Estimates for ideal, clean interfaces

ML-predicted r2SCAN+rVV10 predicts that rhombohedral Ag3AsSe3 (11-20)/orthorhombic Ba2ZnBi2 (011) has an interface separation energy of 1.1 J m⁻². ML-predicted r2SCAN+rVV10 predicts that tetragonal NbP (103)/hexagonal Ru (10-10) has an interface separation energy of 4.3 J m⁻². ML-predicted r2SCAN+rVV10 gives P4/mmm TaRu(101) on P6322 Ni3N(10-11) an interface separation energy of 4.7 J m⁻². ML-predicted r2SCAN+rVV10 predicts that cubic VTc (110)/hexagonal LaGa2 (10-12) has an interface separation energy of 3.2 J m⁻². ML-predicted r2SCAN+rVV10 predicts that Ca (001) bonded to C (110) (diamond type) (remark: this method failed its lab check) has a work of interfacial separation per unit area of 2.8 J m⁻². ML-predicted r2SCAN+rVV10 predicts that hexagonal Ti3SiC2 (0001)/cubic LaMg3 (110) has an interface separation energy of 2.8 J m⁻². ML-predicted r2SCAN+rVV10 gives W (100) (Im-3m)/rhombohedral RbNdS2 (10-11) (remark: this method failed a lab check: work of separation) an interface separation energy of 1.1 J m⁻². ML-predicted r2SCAN+rVV10 predicts that hexagonal Mg (0001)/tetragonal Ta2B (101) has an interface separation energy of 2.5 J m⁻². ML-predicted r2SCAN+rVV10 gives Sr (111) bonded to K2NiF4-structured Sr2TiO4 (001) (remark: this method failed a lab check: a work of adhesion's change between two substrates) a work of interfacial separation per unit area of 0.8 J m⁻². ML-predicted r2SCAN+rVV10 predicts that Cmce CoGe2(110) on Fm-3m PaAs(100) has an interface separation energy of 2.7 J m⁻². ML-predicted r2SCAN+rVV10 predicts that I4/mmm Sr4P2O(001) on Fm-3m ThO2(111) has an interface separation energy of 0.7 J m⁻². ML-predicted r2SCAN+rVV10 predicts that I-43d Cu15Si4(100) on P63/mmc Hf(10-10) has an interface separation energy of 3.9 J m⁻². ML-predicted r2SCAN+rVV10 predicts that P6/mmm YB2(10-11) on P63/mmc BaAgSb(0001) (remark: this method failed a lab check: work of separation) has an interface separation energy of 0.7 J m⁻². ML-predicted r2SCAN+rVV10 gives monoclinic BiO2 (100)/orthorhombic MoO3 (100) an interface separation energy of 0.2 J m⁻². ML-predicted r2SCAN+rVV10 gives cubic LaRu2 (110)/cubic La2Zr2O7 (110) (remark: this method failed a lab check: work of separation) an interface separation energy of 1.3 J m⁻². ML-predicted r2SCAN+rVV10 gives P63/mmc CrSb(0001) on Pnnm CrB4(001) an interface separation energy of 3.1 J m⁻².